Rough figures, taken from calculations and perturbed at random.

Turning to the (B_{Ga}–Liᵢ) defect complex in zinc-blende GaAs, the approximate HSE06 association energy (positive if bound) for neutral pair from neutral constituents amounts to about -0.15 eV.
The predicted association energy (positive if bound) for neutral pair from neutral constituents for the (Hf_{Al}–Hf_{Al}) defect complex in wurtzite AlN, using approximate HSE06, is 1.08 eV.
In this work, the association energy (positive if bound) for neutral pair from neutral constituents for Ga on Sn's site next to In on Sn's site in rutile SnO2 (P42/mnm) (remark: the host may rearrange around Ga_Sn–In_Sn(0)) at the approximate HSE06 level is about 1.1 eV.
Estimated association energy (positive if bound) for neutral pair from neutral constituents for the (F_{O}–Sn_{Ga}) defect complex in indium gallium zinc oxide (InGaZnO₄) (P2/m, no. 10, chemically ordered alloy) (approximate HSE06): about -0.66 eV.
Applied to Ge on Si's site next to Ge on Si's site in 4H-SiC (P63mc), approximate HSE06 gives the association energy (positive if bound) for neutral pair from neutral constituents as 0.21 eV.
Entry for the (Ca_{Hf}–Ti_{Hf}) defect complex in monoclinic HfO₂ (remark: the host may rearrange around Ca_Hf–Ti_Hf(0); the host may rearrange around Ca_Hf(0)): approximate HSE06 association energy (positive if bound) for neutral pair from neutral constituents = about 0.5 eV.
The table lists the approximate HSE06 association energy (positive if bound) for neutral pair from neutral constituents for N on O's site next to S on O's site in monoclinic HfO2 (P21/c) (remark: a level of N_O–S_O may be missing) as 0.71 eV.
In approximate HSE06, the association energy (positive if bound) for neutral pair from neutral constituents associated with the (Ge_{Zr}–Ti_{Zr}) defect complex in monoclinic ZrO₂ is about 0.6 eV.
The association energy (positive if bound) for neutral pair from neutral constituents obtained with approximate HSE06 for the (Mg_{Zn}–V_{O}) defect complex in indium gallium zinc oxide (InGaZnO₄) (P2/m, no. 10, chemically ordered alloy) is about -0.61 eV.
Approximate HSE06 | the (C_{Ga}–Zn_{Ga}) defect complex in hexagonal GaN | association energy (positive if bound) for neutral pair from neutral constituents | 3.43 eV
For a system consisting of the (As_{Si}–As_{Si}) defect complex in 4H-SiC (remark: a level of As_Si–As_Si(0) may be missing), the approximate HSE06 association energy (positive if bound) for neutral pair from neutral constituents is 0.0 eV.
Evaluating the association energy (positive if bound) for neutral pair from neutral constituents for the (Ag_{Zn}–Mg_{Zn}) defect complex in wurtzite ZnO with approximate HSE06 gives -0.17 eV.
The value we adopt for the approximate HSE06 association energy (positive if bound) for neutral pair from neutral constituents of the (Al_{Si}–Al_{Si}) defect complex in β-Si₃N₄ (P6₃/m, no. 176) is 0.01 eV.
Within the approximate HSE06 approximation, the association energy (positive if bound) for neutral pair from neutral constituents for the (Ga_{Al}–Zn_{Al}) defect complex in wurtzite AlN (P6₃mc, no. 186) takes the value -0.09 eV.
Next is the (N_{S}–P_{S}) defect complex in 2H-MoS₂, where approximate HSE06 puts the association energy (positive if bound) for neutral pair from neutral constituents at 1.15 eV.
